At the ML-HSE06 level, Sc12SiO20 (space group I23) shows an optical permittivity ε_opt of 3.9.
According to ML-r2SCAN and r2SCAN+rVV10, Al2Te2S (space group Pc) has an optical permittivity ε_opt of 5.9.
At the ML-HSE06 level, NdBO2S (space group Cmc2_1) shows an optical permittivity ε_opt of 3.9.
According to ML-HSE06, Na2ScInS4 (space group R-3m) has an optical permittivity ε_opt of 5.3.
At the ML-HSE06 level, AgAlMo2O8 (space group C2/c) shows an optical permittivity ε_opt of 3.4.
At the ML-r2SCAN and r2SCAN+rVV10 level, ordered Ge0.5Si0.5Se2 (space group P-42c) shows an optical permittivity ε_opt of 6.5.
According to ML-HSE06, on the structure from r2SCAN+U, Cu4B3Fe3Sb2O16 (space group P1) has an optical permittivity ε_opt of 4.5.
According to ML-r2SCAN, LaBiV2O8 (space group I-4) has an electronic part of the relative permittivity at the r²SCAN level of 5.4.
According to ML-r2SCAN, Rb2Li2TeSe (space group P4mm) has an electronic part of the relative permittivity at the r²SCAN level of 4.0.
According to ML-r2SCAN+U and HSE06, AlFeO4F4 (space group Pc) has an optical permittivity ε_opt of 2.3.
According to ML-HSE06, RbKPt2O4 (space group Amm2) has an optical permittivity ε_opt of 5.7.
According to ML-r2SCAN and r2SCAN+rVV10, LiPtAsS2 (space group P2_1) has an optical permittivity ε_opt of 10.